## rhombohedral TiAl2Ga3Ni10Ru3 in R3
ML-r²SCAN results
shear modulus G: 83 GPa

## orthorhombic Ti6AuP2 in Cmcm
ML-r²SCAN results
shear modulus G: 82 GPa

## rhombohedral Sc4Ni3Au in R-3m
ML-r²SCAN results
shear modulus G: 44.1 GPa

## orthorhombic V2W3O14 in Pmmn
ML-r2SCAN+U results
shear modulus G: 53 GPa

## rhombohedral Fe20Zr7N26 in R3m
ML-r²SCAN results
shear modulus G: 87 GPa

## monoclinic AlGaAg3BiO6 in C2/c
ML-r²SCAN results
shear modulus G: 35.5 GPa

## rhombohedral YScCr2Pt4 in R3m
ML-r²SCAN results
shear modulus G: 64 GPa

## orthorhombic HfCoGe2 in Pbam
ML-r²SCAN results
shear modulus G: 89 GPa

## triclinic BiRuO5 in P1
ML-r2SCAN+rVV10 results
shear modulus G: 17.5 GPa

## monoclinic BaRh3Sb2 in C2/m
ML-r²SCAN results
shear modulus G: 42.0 GPa

## trigonal ZnTaWN3 in P3m1
ML-r²SCAN results
shear modulus G: 136 GPa

## PrGaO3 in Pnma
ML-r²SCAN results
shear modulus G: 88 GPa

## Zr8Sc4NbBi4 in P-421m
ML-r²SCAN results
shear modulus G: 40.4 GPa

## monoclinic KZnVO4 in P21
ML-r2SCAN+U results
shear modulus G: 17.4 GPa

## Fe6SnGe in P-6m2
ML-r²SCAN results
shear modulus G: 52 GPa

## monoclinic BaCa2La9Si9Sb3O39 in P21
ML-r²SCAN results
shear modulus G: 44.5 GPa